Machine-learning estimates, not calculations

| crystal | symmetry | case | functional | remark | result |
|---|---|---|---|---|---|
| germanium | - | complex of Sb substituting for Ge and a Li atom at an interstitial site | ML-predicted HSE06 | - | binding energy with pair and constituents neutral -0.08 eV |
| diamond cubic Si | Fd-3m | La_Si-P_Si pair | ML-estimated HSE06 | shallow levels aren't counted | +2/+1 ionization level above the VBM 0.16 eV |
| 4H-SiC | - | single B atom replacing Si directly beside Sb substituting for C | surrogate HSE06 | shallow levels aren't counted | CBM-referenced depth of ε(+2/+1) 3.01 eV |
| Hf0.5Zr0.5O2 in hafnia's polar orthorhombic form, with Hf and Zr in alternate (001) planes | - | Re_Hf-N_i complex | ML-estimated HSE06 | - | fixed-charge binding energy (q = -3) 0.25 eV |